Provenance: each value below was estimated by a machine-learned model emulating the named method, and none was calculated or measured. Some random noise has been added.

For reference, the ML-HSE06 pair dissociation energy (energy needed to split the neutral pair into isolated neutral defects) for the nearest-neighbour configuration of an added Li atom on top of the layer and an adsorbed Cu atom in monolayer MoSe2 is about 1.1 eV.
Within the ML-HSE06 approximation, the pair binding energy (energy of the isolated neutral defects minus that of the neutral pair) for Br at a site normally held by O with the Ti-on-Si substitution as its nearest neighbour in zircon, ZrSiO4 takes the value 1.6 eV.
For a single Cr interstitial paired with a vacant O site at nearest-neighbour distance in ZrO2, the ML-HSE06 complex binding energy (sum of the two neutral formation energies minus that of the neutral pair) is 1.3 eV.
Question: For N at a site normally held by O adjacent to one W atom in place of a host Zr atom in ZrO2 (P21/c), what is the neutral-pair binding energy (positive when the pair is more stable than its separate neutral parts) in ML-HSE06? Answer: 1.95 eV.
Using ML-HSE06, we find that the neutral binding energy (referenced to the two isolated neutral defects, positive if pairing is favoured) for a single C atom replacing As and Y on the B sublattice side by side in zinc-blende BAs is 2.3 eV.
[ML-HSE06] The association energy (energy released on pairing, with all species neutral) for the C_i defect and the Pd_i defect on neighbouring sites in fluorite CeO2 is 3.47 eV.
For Zr at an interstitial site in the first coordination shell of S occupying one O site in rutile GeO2 (remark: all defects neutral), the ML-HSE06 pairwise binding energy is about -0.1 eV.
As for one O atom in place of a host Mo atom directly beside an adsorbed O atom in monolayer MoTe2, the neutral-state binding energy with ML-HSE06 comes out at 0.5 eV.
With the ML-HSE06 functional, the neutral-pair binding energy for a defect pair in Ga2O3 (C2/m) with Cl occupying one O site next to Te at a site normally held by O works out to about -0.81 eV.
Q: What is the ML-HSE06 binding energy (separated minus paired, all defects neutral) for Hf0.5Zr0.5O2 in hafnia's polar orthorhombic form, with Hf and Zr in alternate (001) planes containing a vacancy on the O sublattice and Sr at a site normally held by Zr as nearest neighbours? A: 6.81 eV.
With exchange and correlation described by ML-HSE06, the association energy (energy released on pairing, with all species neutral) for the first-neighbour pair formed by one As atom in place of a host O atom and one W atom in an interstitial position in fluorite CeO2 is 1.64 eV.
Checked the ML-HSE06 association energy (energy released on pairing, with all species neutral) for Bi substituting for Al adjacent to Cl substituting for N in wurtzite AlN and got about 0.93 eV.
The ML-HSE06 prediction for the defect binding energy (pair and separate parts all uncharged, positive means bound) of the nearest-neighbour pair of In substituting for Al and Sn substituting for Al in AlN is 1.0 eV.
With the ML-HSE06 functional, the pair binding energy for interstitial Cu adjacent to interstitial Pt in Ga2O3 (remark: all defects neutral) works out to 1.23 eV.
Based on ML-HSE06, the binding energy for a vacant Hf site in the first coordination shell of Na at a site normally held by Si in HfSiO4 (remark: all defects neutral) is estimated at about 2.85 eV.
